# Surrogate-model predictions for materials that may not exist (not calculations)

Zn<sub>0.375</sub>Hg<sub>0.625</sub>S/MgS interface, coherently strained to (001)-oriented InP; ML-HSE06 + SOC (remark: this method failed a lab check); valence band offset (Hg<sub>0.625</sub>Zn<sub>0.375</sub>S relative to MgS) 1.26 eV
hexagonal Y<sub>3</sub>AgGeS<sub>7</sub> (space group P6<sub>3</sub>, hexagonal); ML-r²SCAN; ion-clamped dielectric constant (r²SCAN) 7.01
trigonal Sr<sub>3</sub>HoAlB<sub>22</sub> (space group P-31c, trigonal); ML-r²SCAN (remark: 4f levels left out); estimated band-gap energy 0.00 eV
triclinic NiMgV<sub>4</sub>O<sub>8</sub> (space group P1, triclinic); ML-r2SCAN+U; average electron effective mass 12.4 m₀
(11-21) hexagonal YSi<sub>2</sub> surface (space group P6<sub>4</sub>22, hexagonal); ML-BEEF-vdW, on RPBE's structures; O adsorption energy (BEEF-vdW) -1.61 eV
rhombohedral Mg<sub>2</sub>InVO<sub>6</sub> (space group R3, rhombohedral); ML-HSE06; estimated band-gap energy 3.37 eV
V3Si on BAs(110); ML-r2SCAN with HSE06 band edges (remark: this method failed a lab check); n-type barrier height 1.33 eV
amorphous silicon scandium oxynitride (Sc/(Si+Sc) = 0.08, N/(N+O) = 0.12); ML-r²SCAN (remark: a learned potential made the glass); estimated gap with tail states 3.75 eV
(51-2) monoclinic La<sub>3</sub>Si<sub>3</sub>F<sub>2</sub> surface (space group C2/m, monoclinic); ML-r2SCAN+rVV10; workfunction 3.15 eV
C20H32Cl9In3As4 (space group P1); ML-r2SCAN+rVV10; average electron effective mass 3.5 m₀
orthorhombic NiAl<sub>2</sub>S<sub>3</sub> (space group Cmc2<sub>1</sub>, orthorhombic); ML-HSE06+D3 (remark: without LO-TO splitting); top zone-centre optical mode 495 1/cm
SrZrO<sub>3</sub>/CaGe<sub>0.5</sub>Sn<sub>0.5</sub>O<sub>3</sub> interface, coherently strained to (001)-oriented NdScO<sub>3</sub>; an ML model of a dielectric-dependent hybrid + SOC (remark: this method failed a lab check); conduction band offset (CaSn<sub>0.5</sub>Ge<sub>0.5</sub>O<sub>3</sub> relative to SrZrO<sub>3</sub>) -1.78 eV
CaCO3·6H2O (space group C2/c); ML-r2SCAN+rVV10, averaged at 300 K; average effective mass of holes 18.4 m₀
monolayer MoS2 on Ti2CCl2; ML-r2SCAN+rVV10 with HSE06 band edges (remark: this method failed a lab check); n-type barrier height 0.56 eV
Al2TiBr8 (space group Pnnm); ML-r2SCAN+U+rVV10; average electron effective mass 28 m₀
amorphous As<sub>0.52</sub>P<sub>0.09</sub>Te<sub>0.39</sub>; ML-r2SCAN+rVV10 (remark: a learned potential made the glass); ρ 5.11 g/cc